Surrogate-model predictions

Task: estimate the surrogate HSE result for the W_B–Ta_B center in c-BN.
Answer: complex binding energy (Ta_B^2+ + W_B^3+ → (Ta_B-W_B)^5+, positive means attraction) -2.86 eV

Task: estimate the ML-HSE result for the Te_O–Sc_Hf center in monoclinic HfO2 [P2_1/c].
Answer: complex binding energy (neutral defects, positive means attraction) 2.12 eV

Task: estimate the ML-HSE result for the Pd_Si–Au_Si center in diamond cubic Si.
Answer: complex binding energy (Au_Si^- + Pd_Si^0 → (Au_Si-Pd_Si)^-, positive means attraction) 1.59 eV

Task: estimate the ML-estimated HSE result for the C_La–C_La center in hexagonal La2O3.
Answer: complex binding energy (C_La^+ + C_La^+ → (C_La-C_La)^2+, positive means attraction) 1.2 eV

Task: estimate the estimated HSE result for the In_C–Bi_Si center in 4H-SiC.
Answer: complex binding energy (Bi_Si^- + In_C^- → (Bi_Si-In_C)^2-, positive means attraction) -0.12 eV

Q: What does ML-estimated HSE give for the O_i–S_C center in C [Fd-3m]?
A: The complex binding energy (Fermi energy at the valence band edge, positive means attraction) is 0.27 eV.

Q: What does ML-estimated HSE give for Y on Ga's site next to interstitial H in zinc-blende GaP [F-43m]?
A: The complex binding energy (Y_Ga^0 + H_i^+ → (Y_Ga-H_i)^+, positive means attraction) is 0.41 eV.

Q: What does surrogate HSE give for the Nb_Zn–Lu_Zn center in Ga1 In1 O4 Zn1 [P2/m] (ordered mixed crystal)?
A: The complex binding energy (Lu_Zn^+ + Nb_Zn^2+ → (Lu_Zn-Nb_Zn)^3+, positive means attraction) is -0.44 eV.

Task: estimate the estimated HSE result for F on O's site next to P on In's site in bixbyite In2O3 [Ia-3].
Answer: complex binding energy (F_O^+ + P_In^2+ → (F_O-P_In)^3+, positive means attraction) -0.06 eV

Q: What does ML-estimated HSE give for the K_i–F_O center in wurtzite ZnO?
A: The complex binding energy (F_O^+ + K_i^+ → (F_O-K_i)^2+, positive means attraction) is -0.5 eV.

Q: What does ML-estimated HSE give for the F_i–Sb_Ga center in wurtzite GaN?
A: The complex binding energy (Sb_Ga^2+ + F_i^- → (Sb_Ga-F_i)^+, positive means attraction) is 1.06 eV.

Q: What does surrogate HSE give for the Mn_i–V_In center in CuAu-type In0.5Ga0.5As (ordered mixed crystal)?
A: The complex binding energy (neutral defects, positive means attraction) is 2.67 eV.

Task: estimate the estimated HSE result for the O_i–Li_i center in beta-Si3N4.
Answer: complex binding energy (Li_i^+ + O_i^2- → (Li_i-O_i)^-, positive means attraction) 2.19 eV

Task: estimate the surrogate HSE result for a complex of vanadium in an interstitial position and an aluminum vacancy in α-Al2O3.
Answer: complex binding energy (neutral defects, positive means attraction) 12.65 eV

Task: estimate the surrogate HSE result for the N_O–Ag_Sn center in alpha-SnO.
Answer: complex binding energy (Ag_Sn^0 + N_O^- → (Ag_Sn-N_O)^-, positive means attraction) 0.23 eV

Task: estimate the estimated HSE result for Ag on Ge's site next to Sb on Si's site in zinc-blende SiGe [F-43m] (an ordered alloy).
Answer: complex binding energy (Ag_Ge^2- + Sb_Si^+ → (Ag_Ge-Sb_Si)^-, positive means attraction) 1.02 eV